ZrSiS–single-layer GaSe interface | ML-r2SCAN+rVV10 | unrelaxed work of separation: 0.27 J/m²
In(001)–single-layer BiOI interface | ML-r2SCAN+rVV10 | unrelaxed work of separation: 0.30 J/m²
NbN(100)–single-layer SnS₂ interface | ML-r2SCAN+rVV10 | unrelaxed work of separation: 2.91 J/m²
monolayer InSe on PdBi2 | ML-r2SCAN+rVV10 | unrelaxed work of separation: 0.33 J/m²
W(110)–single-layer MoS₂ interface | ML-r2SCAN+rVV10 | unrelaxed work of separation: 1.91 J/m²
Os(101̄0)–single-layer HfS₂ interface | ML-r2SCAN+rVV10 | unrelaxed work of separation: 1.88 J/m²
Td-MoTe₂–single-layer SnS interface | ML-r2SCAN+rVV10 | unrelaxed work of separation: 0.33 J/m²
Ru(101̄1)–single-layer GaSe interface | ML-r2SCAN+rVV10 | unrelaxed work of separation: 1.23 J/m²
Au(100)–single-layer α-In₂Se₃ (tetrahedral In down) interface | ML-r2SCAN+rVV10 | unrelaxed work of separation: 0.57 J/m²
Co(0001)–single-layer GeSe interface | ML-r2SCAN+rVV10 | unrelaxed work of separation: 2.50 J/m²
Ti₃C₂Cl₂–single-layer GaTe interface | ML-r2SCAN+rVV10 | unrelaxed work of separation: 0.21 J/m²
Ta₂Se–single-layer HfSe₂ interface | ML-r2SCAN+rVV10 | unrelaxed work of separation: 0.38 J/m²
Sb(011̄2)–single-layer ZrSe₂ interface | ML-r2SCAN+rVV10 | unrelaxed work of separation: 0.36 J/m²
Rh(111)–single-layer α-In₂Se₃ (octahedral In down) interface | ML-r2SCAN+rVV10 | unrelaxed work of separation: 1.82 J/m²
monolayer Sb2Te3 on Ga(010) | ML-r2SCAN+rVV10 | unrelaxed work of separation: 0.78 J/m²
Ti₃C₂Cl₂–single-layer BiOI interface | ML-r2SCAN+rVV10 | unrelaxed work of separation: 0.22 J/m²